Learned estimates of DFT results for known or invented materials (not first-principles results)

crystal; symmetry; method; valence-band spin splitting Δ_v [meV]
Rb₈TiSb₄; Fd-3m; ML-r²SCAN + spin-orbit coupling; 0.00